Estimates for ideal, clean interfaces

formula, theory, remark, work of separation [J/m²]
Na(111)/ThSe(100) junction, surrogate r²SCAN+rVV10, -, 0.4
TaGe2(0001)/cubic GeTe(111) junction, surrogate r²SCAN+rVV10, this method failed a lab check: work of separation, 1.4